Machine-learning estimates, not calculations

At the ML-predicted HSE06 hybrid DFT level, the complex formed by interstitial Be and a substitutional Ge atom (Be_i–Ge_Si) in diamond cubic Si (space group Fd-3m) (remark: shallow levels aren't counted) shows a charge-state transition level (2+/0) referenced to the VBM of 0.49 eV.
At the ML-estimated HSE06 hybrid DFT level, the complex formed by substitutional As on the O site and substitutional Al on the Hf site (As_O–Al_Hf) in baddeleyite-type HfO2 (remark: shallow levels aren't counted) shows a charge-state transition level (0/2-) referenced to the VBM of 2.91 eV.
According to ML-estimated HSE06 hybrid DFT, the complex formed by interstitial Na and substitutional Mg on the Si site (Na_i–Mg_Si) in alpha-quartz SiO2 (remark: shallow levels aren't counted) has an acceptor ionization energy (0/-) of 2.1 eV.
At the ML-estimated HSE06 hybrid DFT level, the complex formed by interstitial C and substitutional La on the In site (C_i–La_In) in cubic In2O3 (remark: shallow levels aren't counted) shows a charge-state transition level (2+/+) referenced to the VBM of 2.35 eV.
At the estimated HSE06 hybrid DFT level, F on O's site next to P on O's site in α-Al2O3 (space group R-3c) (remark: shallow levels aren't counted) shows a charge-state transition level (5+/4+) referenced to the VBM of 0.48 eV.
At the estimated HSE06 hybrid DFT level, W on Si's site next to interstitial F in 4H-SiC (space group P63mc) (remark: shallow levels aren't counted) shows a charge-state transition level (+/0) referenced to the VBM of 1.61 eV.
According to surrogate HSE06 hybrid DFT, the complex formed by substitutional Mo on the Ga site and substitutional La on the Ga site (Mo_Ga–La_Ga) in monoclinic Ga2O3 (remark: shallow levels aren't counted) has a charge-state transition level (3+/2+) referenced to the VBM of 1.38 eV.
At the ML-estimated HSE06 hybrid DFT level, the complex formed by interstitial vanadium and substitutional Mg on the Zr site in m-ZrO2 (remark: shallow levels aren't counted) shows a charge-state transition level (3+/+) referenced to the VBM of 0.66 eV.